Estimated by a model fitted to DFT

Task: estimate the ML-predicted r2SCAN+rVV10 result for Nb4O5(101) [P4_2/nmc] on a Zr2Ni(101) [I4/mcm] substrate.
Answer: work of separation per unit area 3.77 J/m²

Task: estimate the ML-predicted r2SCAN+rVV10 result for Li(110) [Im-3m] on a CuInS2(101) [I-42d] substrate (remark: this method failed a lab check: work of separation).
Answer: work of separation per unit area 1.94 J/m²

Q: What does ML-predicted r2SCAN+rVV10 give for Cr5B3(001) [I4/mcm] on a NbIr(100) [P4/mmm] substrate?
A: The work of separation per unit area is 5.47 J/m².

Q: What does ML-predicted r2SCAN+rVV10 give for Ag3PO4(110) [P-43n] on a ScTaO4(010) [P2/c] substrate?
A: The work of separation per unit area is 0.96 J/m².

Task: estimate the ML-predicted r2SCAN+rVV10 result for TaAs(103) [I4_1md] on a Nd2O2Se(0001) [P-3m1] substrate (remark: this method failed a lab check: work of separation).
Answer: work of separation per unit area 1.06 J/m²

Q: What does ML-predicted r2SCAN+rVV10 give for NiTe2(0001) [P-3m1] on a W(110) [Im-3m] substrate?
A: The work of separation per unit area is 2.35 J/m².

Q: What does ML-predicted r2SCAN+rVV10 give for Fm-3m Pd(100) on P213 PdGa(100)?
A: The work of separation per unit area is 3.4 J/m².

Q: What does ML-predicted r2SCAN+rVV10 give for the interface between La(001) and OsO2(110) (remark: this method has passed no lab check, and failed one on pairs that react)?
A: The interface separation energy is 4.59 J/m².